{"compound": "a-Ga–As–Te–Se (35 at.% Ga, 12 at.% As, 23 at.% Te and 30 at.% Se)", "method": "ML-r²SCAN+rVV10", "remark": "a learned potential made the glass", "formation energy [eV atom⁻¹]": -0.35}